Surrogate-model predictions

cubic InP (indium monophosphide) in F-43m, cubic, Mo diffusing interstitially, zinc-blende, net charge +4
functional: estimated r2SCAN meta-GGA
migration barrier: 1.76 eV

monoclinic zirconium oxide, Ba(Zr)-Nb(Zr) associate
functional: estimated HSE06 hybrid DFT
binding energy (positive if they attract) (between neutral defects): 2.58 eV

tetragonal HfSiO4 (hafnium(IV) silicate) in I4_1/amd, tetragonal, Fe diffusing interstitially, zircon-type, net charge +4
functional: ML-HSE06 hybrid DFT
migration barrier: 0.76 eV

rutile tin(IV) oxide in P4_2/mnm, tetragonal, Si(Sn)-Si(Sn) associate
functional: ML-HSE06 hybrid DFT
remark: shallow levels aren't counted
transition level above valence band (+1/0): 0.91 eV

h-boron nitride, Y(B)-V(B) associate
functional: estimated HSE06 hybrid DFT
binding energy (positive if they attract) (between neutral defects): 3.86 eV

wurtzite aluminium nitride in P6_3mc, hexagonal, Mn(Al)-K(i) associate
functional: ML-HSE06 hybrid DFT
remark: shallow levels aren't counted
transition level above valence band (+1/0): 1.77 eV

wurtzite zinc monoxide in P6_3mc, hexagonal, I(O)-Na(i) associate
functional: estimated HSE06 hybrid DFT
binding energy (positive if they attract) (between neutral defects): -0.28 eV

wurtzite GaN in P63mc, C on N's site next to interstitial Co
functional: ML-predicted HSE06 hybrid DFT
binding energy (positive if they attract) (C_N(0) + Co_i(+2) → C_N–Co_i(+2)): 1.74 eV

cubic C (carbon) in Fd-3m, cubic, Cl(i)-O(i) associate
functional: ML-estimated HSE06 hybrid DFT
binding energy (positive if they attract) (Cl_i(-1) + O_i(0) → Cl_i–O_i(-1)): 3.73 eV

4H-SiC in P63mc, F on C's site next to interstitial vanadium (V, which isn't a vacancy)
functional: ML-estimated HSE06 hybrid DFT
remark: shallow levels aren't counted
transition level above valence band (+3/+2): 0.63 eV

α-Al2O3 in R-3c, Cl on O's site next to In on Al's site
functional: estimated HSE06 hybrid DFT
remark: shallow levels aren't counted
transition level below conduction band (+2/+1): 8 eV

beta-gallia, B(Ga)-Nb(Ga) associate
functional: estimated HSE06 hybrid DFT
binding energy (positive if they attract) (B_Ga(0) + Nb_Ga(+2) → B_Ga–Nb_Ga(+2)): 0.34 eV

bixbyite indium sesquioxide in Ia-3, cubic, Zn(In)-K(i) associate
functional: estimated HSE06 hybrid DFT
binding energy (positive if they attract) (Fermi level at the host's own trapped hole's level): -0.07 eV

tetragonal TiO2 (titanium(IV) oxide) in P4_2/mnm, tetragonal, vacancy-assisted diffusion of substitutional F on O sites, rutile, singly positive
functional: estimated r2SCAN meta-GGA
migration barrier: 1.7 eV

CoSi2 in Fm-3m, F migration by the vacancy mechanism, fluorite-type, on Co's site, paired with a vacancy of Co
functional: ML-r2SCAN meta-GGA
migration barrier: 3.06 eV

low quartz (silicon(IV) oxide), F(O)-Zn(Si) associate
functional: surrogate HSE06 hybrid DFT
binding energy (positive if they attract) (F_O(-1) + Zn_Si(-2) → F_O–Zn_Si(-3)): -0.93 eV

zinc-blende GaP in F-43m, K on Ga's site next to N on P's site
functional: estimated HSE06 hybrid DFT
binding energy (positive if they attract) (K_Ga(-1) + N_P(0) → K_Ga–N_P(-1)): 1.09 eV

orthorhombic HfO2 (hafnium dioxide) in Pca2_1, orthorhombic, C(O)-Be(i) associate
functional: ML-HSE06 hybrid DFT
binding energy (positive if they attract) (C_O(0) + Be_i(+2) → C_O–Be_i(+2)): 1.09 eV

beta-trisilicon tetranitride, C(Si)-In(Si) associate
functional: ML-estimated HSE06 hybrid DFT
remark: shallow levels aren't counted
transition level above valence band (0/-1): 1.23 eV

zinc blende gallium(III) antimonide, Fe(i)-H(i) associate
functional: estimated HSE06 hybrid DFT
binding energy (positive if they attract) (Fe_i(0) + H_i(+1) → Fe_i–H_i(+1)): 0.38 eV

HfZrO4 in Pc, C on Zr's site next to Sr on Zr's site, an ordered alloy
functional: ML-estimated HSE06 hybrid DFT
remark: shallow levels aren't counted
transition level above valence band (+1/0): 0.78 eV

tetragonal SrTiO3 in I4/mcm, Fe on Ti's site next to P on Ti's site
functional: estimated HSE06 hybrid DFT
binding energy (positive if they attract) (Fe_Ti(+1) + P_Ti(+1) + h⁺ → Fe_Ti–P_Ti(+3)): 0.08 eV

cubic SiGe in F-43m, cubic, Zr diffusing interstitially, ordered zinc-blende, doubly positive
functional: surrogate HSE06 hybrid DFT
migration barrier: 2 eV

ZB gallium monoarsenide, Sc(Ga)-V(Ga) associate
functional: estimated HSE06 hybrid DFT
binding energy (positive if they attract) (Sc_Ga(0) + v_Ga(-2) → Sc_Ga–v_Ga(-2)): 0.16 eV